Approximate values from a learned model for real and hypothetical materials

double perovskite La2MgGeO6, Mn_La center, growth conditions most conducive to defect formation by ML-r2SCAN with HSE06 band edges (remark: further charges may be stable) => E_form (EF at midgap) 1.5 eV
NaCa2LaCl8 (space group P2/m) by ML-hybrid DFT (HSE06) => predicted energy gap 5.9 eV
ZnRh2 (space group C2/m) by ML-DFT (r2SCAN) => mean linear CTE at 300 K 11 ×10⁻⁶ K⁻¹
YSeI (space group Pmmn) by ML-r2SCAN and r2SCAN+rVV10 => static dielectric constant 10
Rb2SrSnO4 (space group I-4), (102) surface, from the bulk band edges by ML-r2SCAN+U => ionisation energy 4.5 eV
zinc telluride/In0.125Ga0.875As0.5P0.5 (substrate: InAs(110)) by ML-HSE06 + spin-orbit coupling (remark: this method failed a lab check) => Ev(ZnTe) - Ev(In0.125Ga0.875As0.5P0.5) -0.2 eV
Sr4GeS2 (space group Pnma), neutral S vacancy, S-rich by ML-r2SCAN+rVV10 => E_f 5.3 eV
orthorhombic ruthenium diphosphide (010) on tetragonal copper gallium diselenide (110) by ML-r2SCAN+rVV10 with HSE06 band edges => Ev(RuP2) - Ev(CuGaSe2) -0.5 eV
CuNiGeS4 (space group Imma) by ML-DFT (r2SCAN) => bulk elastic modulus 96 GPa
amorphous (La2O3)0.236(ZrO2)0.319(Ta2O5)0.153(SiO2)0.292 by an ML model of a learned potential => specific mass 5.7 g/cc
a-SiO2/tantalum oxide/a-HfO2 heterostructure with an interlayer cation sheet density of 3.6×10¹⁴ cm⁻² by ML-DFT (r2SCAN) (remark: a learned potential made the glass; this method failed a lab check; the HfO2 is largely crystalline) => threshold voltage shift ΔVth -0.22 V
rhombohedral BiAlO3(11-20) on palmierite-type barium orthovanadate (01-12) by ML-r2SCAN+rVV10 with HSE06 band edges => Ev(BiAlO3) - Ev(Ba3V2O8) 0.7 eV